# Machine-learning estimates for possibly hypothetical materials (not simulated directly)

Q: What does ML-r2SCAN+rVV10 give for AgMg(110) on CoSi2(110) (fluorite structure)?
A: The film–substrate separation is 2.16 Å.

Q: What does ML-r2SCAN+rVV10 give for a film of Os (0001) on LaGaO₃ (010)?
A: The film–substrate separation is 1.97 Å.

Task: estimate the ML-r2SCAN+rVV10 result for a film of NiAl (110) on W₂C (101).
Answer: film–substrate separation 1.87 Å

Task: estimate the ML-r2SCAN+rVV10 result for a film of Ir (001) on TiAl-terminated Ti₃AlN (001).
Answer: film–substrate separation 1.97 Å